Surrogate-model predictions

Calculations on a film of gallium germanium telluride (0001) [R-3m] on Sb2TeSe2 (0001) [R3m] with ML-estimated r²SCAN+rVV10 yield an interface separation energy of 0.28 J/m2. With ML-estimated r²SCAN+rVV10, we obtain for a film of copper germanide (001) [Pmmn] on chromium tetraboride (100) [Pnnm] an interface separation energy of 3.66 J/m2. Calculations on a film of PdGa (110) [P213] on TaIr3 (111) [Pm-3m] with ML-estimated r²SCAN+rVV10 yield an interface separation energy of 3.75 J/m2. With ML-estimated r²SCAN+rVV10, we obtain for a film of lutetium nitride (100) [Fm-3m] on lead bromide (100) [Pnma] an interface separation energy of 0.5 J/m2. Calculations on P21/m TaSe3(001) on F-43m LiZnP(110) with ML-estimated r²SCAN+rVV10 (remark: this method failed a lab check: work of separation) yield an interface separation energy of 0.55 J/m2. With ML-estimated r²SCAN+rVV10, we obtain for a film of SmRh (100) [Pm-3m] on yttrium dititanate (110) [Fd-3m] (remark: this method failed a lab check: work of separation) an interface separation energy of 1.87 J/m2. With ML-estimated r²SCAN+rVV10, we obtain for Pnnm Zr2Se(110) on Fm-3m CoSi2(111) an interface separation energy of 3.66 J/m2. With ML-estimated r²SCAN+rVV10, we obtain for P6/mmm TaB2(10-12) on Pnnm RuSb2(010) (remark: this method failed a lab check: work of separation) an interface separation energy of 2.34 J/m2.